ML estimates for possibly hypothetical materials (not calculations):

ML-r2SCAN with HSE06 band edges run on Bi2Te2O5(TeO3)2 (P21/c), Fe on Te's site (remark: further charges may be stable) finished: (0/-1) level relative to the valence band maximum = 1.35 eV
ML-hybrid DFT (HSE06) run on MoO₂ (R3m, rhombohedral), oxygen vacancy (remark: further charges may be stable) finished: (0/-1) level relative to the valence band maximum = 1.16 eV
ML-r2SCAN with HSE06 band edges run on weberite-type Ca₂Sb₂O₇, lithium substituting for calcium (remark: further charges may be stable) finished: (0/-1) level relative to the valence band maximum = 1.23 eV
ML-hybrid DFT (HSE06) run on CsAsSe₂ (Pbca, orthorhombic), indium substituting for arsenic (remark: further charges may be stable) finished: (0/-1) level relative to the valence band maximum = 1.36 eV
ML-hybrid DFT (HSE06) run on Cs₂UNp₂S₆ (C2/m, monoclinic), uranium antisite on the neptunium site (remark: further charges may be stable) finished: (0/-1) level relative to the valence band maximum = 1.51 eV
ML-DD-RSH-CAM run on CaTiO₃ (P1̄, triclinic), native oxygen interstitial (remark: further charges may be stable) finished: (0/-1) level relative to the valence band maximum = 4.25 eV
ML-r2SCAN with HSE06 band edges run on BeSe (F4̄3m, cubic), europium substituting for beryllium (remark: further charges may be stable) finished: (0/-1) level relative to the valence band maximum = 3.10 eV
ML-hybrid DFT (HSE06) run on MoSeS (R3m, rhombohedral), interstitial hydrogen (remark: further charges may be stable) finished: (0/-1) level relative to the valence band maximum = 1.24 eV
ML-r2SCAN+rVV10 with HSE06 band edges run on cubic AlSb, tin substituting for antimony (remark: further charges may be stable) finished: (0/-1) level relative to the valence band maximum = 0.25 eV
ML-DD-RSH-CAM run on NaGaW₂O₈ (P2/c, monoclinic), nitrogen substituting for oxygen (remark: further charges may be stable) finished: (0/-1) level relative to the valence band maximum = 3.03 eV
ML-r2SCAN with HSE06 band edges run on DyBi₂O₄I (P4/mmm, tetragonal), iron substituting for dysprosium (remark: further charges may be stable; 4f levels left out) finished: (0/-1) level relative to the valence band maximum = 1.62 eV
ML-r2SCAN with HSE06 band edges run on Sr₂Zn₂O₂SeS (P3m1, trigonal), lithium substituting for zinc (remark: further charges may be stable) finished: (0/-1) level relative to the valence band maximum = 0.43 eV
ML-r2SCAN+rVV10 with HSE06 band edges run on W₇MoSe₁₆ (P6̄m2, hexagonal), niobium substituting for tungsten (remark: further charges may be stable) finished: (0/-1) level relative to the valence band maximum = 0.10 eV
ML-r2SCAN+rVV10 with HSE06 band edges run on Ag2Al2TeSe3 (C2), Te vacancy (remark: further charges may be stable) finished: (0/-1) level relative to the valence band maximum = 1.54 eV
ML-hybrid DFT (HSE06) run on Zn₂Hg₂SbAsO₉ (P2₁/c, monoclinic), mercury vacancy (remark: further charges may be stable) finished: (0/-1) level relative to the valence band maximum = 0.84 eV
ML-DD-RSH-CAM run on Sr₂Mn₂AlSi₂HgSe₅ (Cm, monoclinic), nitrogen substituting for selenium (remark: further charges may be stable) finished: (0/-1) level relative to the valence band maximum = 0.23 eV
ML-DD-RSH-CAM run on YZrGaSeO₄ (P1̄, triclinic), nitrogen substituting for oxygen (remark: further charges may be stable) finished: (0/-1) level relative to the valence band maximum = 0.52 eV
ML-r2SCAN with HSE06 band edges run on Ba₂SiO₄ (Pnma, orthorhombic), aluminum substituting for silicon (remark: further charges may be stable) finished: (0/-1) level relative to the valence band maximum = 1.21 eV
ML-r2SCAN with HSE06 band edges run on Y₂Al₂Si₂WO₁₃ (P2/c, monoclinic), cobalt substituting for yttrium (remark: further charges may be stable) finished: (0/-1) level relative to the valence band maximum = 2.13 eV
ML-r2SCAN with HSE06 band edges run on 1:2 ordered perovskite Ba₃MgNb₂O₉, lithium substituting for magnesium (remark: further charges may be stable) finished: (0/-1) level relative to the valence band maximum = 0.68 eV
ML-r2SCAN with HSE06 band edges run on RuPSe (P21/c), N on Se's site (remark: further charges may be stable) finished: (0/-1) level relative to the valence band maximum = 0.40 eV
ML-r2SCAN with HSE06 band edges run on BaPd₂S₄ (P2₁/m, monoclinic), nitrogen substituting for sulfur (remark: further charges may be stable) finished: (0/-1) level relative to the valence band maximum = 1.73 eV
ML-hybrid DFT (HSE06) run on La4Zr3O12 (P1), Al on Zr's site (remark: further charges may be stable) finished: (0/-1) level relative to the valence band maximum = 1.17 eV
ML-hybrid DFT (HSE06) run on columbite-type CdV₂O₆, vanadium vacancy (remark: further charges may be stable) finished: (0/-1) level relative to the valence band maximum = 1.89 eV